Wherever a method is named below, the value is a machine-learned estimate of what it would give, not a calculation or measurement. Some random noise has been added.

Evaluating the pairwise binding energy for β-Ga2O3 containing vanadium substituting for Ga and one Ag atom in place of a host Ga atom as nearest neighbours (remark: all defects neutral) with ML-predicted HSE06 gives 3.9 eV.
Our ML-predicted HSE06 estimate of the binding energy (energy released when two neutral defects form a neutral pair) for the 1NN complex of the Bi-on-O substitution with a single Sc interstitial in rutile GeO2 is about 1.0 eV.
In the ML-predicted HSE06 description of a defect pair in WS2 (P63/mmc) with a single Bi atom replacing S next to Li at an interstitial site, the defect binding energy (pair and separate parts all uncharged, positive means bound) is 1.10 eV.
According to ML-predicted HSE06, the defect-pair binding energy (all species neutral, positive for attraction) for the nearest-neighbour configuration of the N-on-O substitution and the Se_O substitutional defect in ZnO equals about 0.1 eV.
The pair binding strength (energy by which the neutral pair lies below its separate neutral constituents) that ML-predicted HSE06 assigns to a complex of Ni occupying one Ti site and the S_O substitutional defect at nearest-neighbour separation in SrTiO3 is 1.38 eV.
ML-predicted HSE06 predicts the defect-defect binding energy for Hf at an interstitial site directly beside interstitial F in hexagonal La2O3 (remark: all defects neutral) to be 3.93 eV.
System: one vanadium atom in place of a host Ti atom and the V_O defect in adjacent positions in the anatase TiO2 lattice; functional: ML-predicted HSE06; defect-pair binding energy (all species neutral, positive for attraction): 0.2 eV.
With exchange and correlation described by ML-predicted HSE06, the pair binding energy (energy of the isolated neutral defects minus that of the neutral pair) for an interstitial F atom and a single Pd interstitial in adjacent positions in the cubic BN lattice is 4.2 eV.
Note that the ML-predicted HSE06 binding energy (separated minus paired, all defects neutral) for an adsorbed Ta atom and one Zn atom adsorbed on the sheet in adjacent positions in the monolayer WSe2 lattice is 2.6 eV.
In the case of 4H-SiC containing an interstitial Pt atom and Li at an interstitial site as nearest neighbours, the binding energy (cost of moving the two defects far apart, all species neutral) from ML-predicted HSE06 is about 1.9 eV.
Within the ML-predicted HSE06 approximation, the neutral-pair binding energy for the F_O substitutional defect with the Mn_i defect as its nearest neighbour in Ga2O3 (C2/m) takes the value -0.57 eV.
The pair binding strength (energy by which the neutral pair lies below its separate neutral constituents) for interstitial Mo adjacent to substitutional Zr on the Cu site in cuprite Cu2O, according to ML-predicted HSE06, is about 2.4 eV.
In the ML-predicted HSE06 description of the 1NN complex of an interstitial Li atom with Pt at a site normally held by B in BN (P63/mmc), the pair stabilization energy (energy saved by combining two neutral defects into a neutral complex) is about 2.5 eV.
Turning to the centre in WS2 (P63/mmc) resulting from the capture of one C atom in an interstitial position by the S monovacancy, the ML-predicted HSE06 binding energy (energy released when two neutral defects form a neutral pair) amounts to about 2.7 eV.
The ML-predicted HSE06 value of the pairwise binding energy for Cr at an interstitial site immediately neighbouring substitutional Pt on the Ca site in fluorite CaF2 (remark: all defects neutral) is 3.3 eV.
